Estimates for ideal, clean interfaces

Within ML-predicted r2SCAN+rVV10, C2/m NbAs2(001) on Ia-3 La2O3(110) (remark: this method failed a lab check: work of separation) is found to have a W_sep of 1.32 J/m^2.

Within ML-predicted r2SCAN+rVV10, P6422 tantalum disilicide (0001) on top of Fm-3m germanium telluride (111) (remark: this method failed a lab check: work of separation) is found to have a W_sep of 1.47 J/m^2.